# Approximate values from a learned model for real and hypothetical materials

With ML-DFT-r2SCAN, we obtain for V2PuO5 (C2/m) a hole density-of-states effective mass of 5.4 m0. Calculations on Cu3NbTe2Se2 (Cmm2) with ML-r2SCAN+rVV10 yield a hole density-of-states effective mass of 0.78 m0. Calculations on K11FrV4O16 (I-42m) with ML-r2SCAN+U yield a hole density-of-states effective mass of 13.8 m0. Calculations on Mg16Tl3Cd7In3Se26 (P-1) with ML-r2SCAN+rVV10 yield a hole density-of-states effective mass of 2.66 m0.